Estimated by a model fitted to DFT

Task: estimate the ML-estimated HSE06 result for Fe on Hf's site next to P on Hf's site in HfO2 (Pca21).
Answer: binding energy (positive if they attract) (Fe_Hf(-2) + P_Hf(-1) → Fe_Hf–P_Hf(-3)) 0.1 eV

Q: What does ML-predicted HSE06 give for the Bi_C-Cl_C pair in 4H-SiC (P63mc)?
A: The binding energy (positive if they attract) (Fermi level at the valence band's top) is -1.27 eV.

Q: What does ML-predicted HSE06 hybrid DFT give for hydrogen at an interstitial site paired with vanadium at an interstitial site in gallium nitride?
A: The binding energy (energy cost of separating the pair) for n-type limit, E$_F$ = E$_c$ is 1.33 eV.

Task: estimate the ML-estimated HSE06 result for a chlorine interstitial paired with a Ni_i interstitial in diamond cubic Si (Fd-3m).
Answer: binding energy (positive if they attract) (Cl_i(0) + Ni_i(0) → Cl_i–Ni_i(0)) 0.32 eV

Q: What does ML-estimated HSE06 give for As substituting for N and K on the Al sublattice on neighbouring sites in wurtzite AlN?
A: The binding energy in the neutral charge state is 2.24 eV.

Task: estimate the surrogate HSE06 result for F on the O sublattice next to Cd on the Si sublattice in alpha-quartz SiO2 (P3221).
Answer: energy gain upon Cd_Si(-2) + F_O(-1) → Cd_Si–F_O(-3) -0.51 eV

Q: What does ML-estimated HSE06 give for As on O's site next to Sn on Al's site in θ-Al2O3?
A: The binding energy when E_F lies at the valence band's top is -1.47 eV.